Machine-learning estimates, not calculations

Fm-3m Pt(100) on P-3m1 Pr2O2S(0001) by estimated r²SCAN+rVV10 (remark: this method failed a lab check: work of separation) => work of separation 1.63 J/m^2
NdTe(100)/KAlF$_{4}$(001) by estimated r²SCAN+rVV10 (remark: this method failed a lab check: work of separation) => work of separation 0.21 J/m^2
TiGa$_{3}$(112)/Be(10-10) by estimated r²SCAN+rVV10 => work of separation 2.56 J/m^2
KBr(110)/Si(100) by estimated r²SCAN+rVV10 => work of separation 0.48 J/m^2
Cmc21 Ca3Ti2O7(110) on R-3m SrCN2(01-12) by estimated r²SCAN+rVV10 => work of separation 0.83 J/m^2
K$_{3}$Bi(0001)/MnPS$_{3}$(001) by estimated r²SCAN+rVV10 => work of separation 0.49 J/m^2
Pm-3m ScPt3(111) on P63/mmc GaSe(0001) by estimated r²SCAN+rVV10 (remark: this method failed a lab check: work of separation) => work of separation 0.94 J/m^2
NbB(010)/SrH$_{2}$(011) by estimated r²SCAN+rVV10 (remark: this method failed a lab check: work of separation) => work of separation 1.89 J/m^2
Pm-3m LaPb3(110) on Pm-3m Ni3Ge(110) by estimated r²SCAN+rVV10 => work of separation 3.05 J/m^2
Fd-3m LiGa(111) on Pnnm CuSe2(010) by estimated r²SCAN+rVV10 => work of separation 1.75 J/m^2
Mo$_{2}$C(010)/PbCl$_{2}$(001) by estimated r²SCAN+rVV10 (remark: this method failed a lab check: work of separation) => work of separation 1.33 J/m^2
LuPd(111)/TiS$_{3}$(001) by estimated r²SCAN+rVV10 (remark: this method failed a lab check: work of separation) => work of separation 2.07 J/m^2
IrO$_{2}$(110)/ScVO$_{4}$(110) by estimated r²SCAN+rVV10 (remark: this method failed a lab check: work of separation) => work of separation 1.63 J/m^2
Fm-3m Rh(100) on P42/mnm MnO2(110) by estimated r²SCAN+rVV10 (remark: this method failed a lab check: work of separation) => work of separation 2.23 J/m^2
HoMg(100)/KHgF$_{3}$(110) by estimated r²SCAN+rVV10 (remark: this method failed a lab check: work of separation) => work of separation 5.18 J/m^2
R-3m CuRhO2(10-14) on I-42d AgGaS2(101) by estimated r²SCAN+rVV10 => work of separation 1.1 J/m^2
I4/mcm Zr2Si(101) on I41/amd Sn(101) by estimated r²SCAN+rVV10 => work of separation 2.68 J/m^2
cubic La(100)/LaMg$_{3}$(111) by estimated r²SCAN+rVV10 => work of separation 1.49 J/m^2
Pd$_{3}$B(001)/YTaO$_{4}$(001) by estimated r²SCAN+rVV10 (remark: this method failed a lab check: work of separation) => work of separation 1.05 J/m^2
R-3m Sb(0001) on R-3m Sb2Te2Se(0001) by estimated r²SCAN+rVV10 (remark: this method failed a lab check: work of separation) => work of separation 0.38 J/m^2
Cd(10-10)/Au(110) by estimated r²SCAN+rVV10 => work of separation 2.17 J/m^2
Ni$_{3}$Ge(100)/BaSe(100) by estimated r²SCAN+rVV10 (remark: this method failed a lab check: work of separation) => work of separation 1.51 J/m^2
PtSi(101)/BaSe$_{3}$(101) by estimated r²SCAN+rVV10 (remark: this method failed a lab check: work of separation) => work of separation 1.17 J/m^2
P63/mmc WB2(0001) on R-3 Ba2BiSbO6(0001) by estimated r²SCAN+rVV10 (remark: this method failed a lab check: work of separation) => work of separation 1.84 J/m^2
NiTe$_{2}$(0001)/ZrRu(110) by estimated r²SCAN+rVV10 => work of separation 2.44 J/m^2
TiSi$_{2}$(001) (Cmcm)/TbAs(100) by estimated r²SCAN+rVV10 => work of separation 1.34 J/m^2
Fe(110)/SrO-terminated SrTiO$_{3}$(001) interface by estimated r²SCAN+rVV10 (remark: this method failed a lab check: a work of adhesion's change between two substrates) => work of separation 1 J/m^2
PtCoO$_{2}$(0001)/Nb$_{5}$N$_{6}$(10-10) by estimated r²SCAN+rVV10 => work of separation 5.66 J/m^2
Bi$_{12}$GeO$_{20}$(100)/GaF$_{3}$(01-12) by estimated r²SCAN+rVV10 => work of separation 1.17 J/m^2
NbC(100)/KAs(001) by estimated r²SCAN+rVV10 (remark: this method failed a lab check: work of separation) => work of separation 0.47 J/m^2
P4/nmm LaOBr(001) on Fm-3m LiF(100) by estimated r²SCAN+rVV10 => work of separation 0.21 J/m^2
Ag(111)/CaF$_{2}$(110) interface by estimated r²SCAN+rVV10 (remark: this method failed a lab check: a work of adhesion's change between two substrates) => work of separation 0.48 J/m^2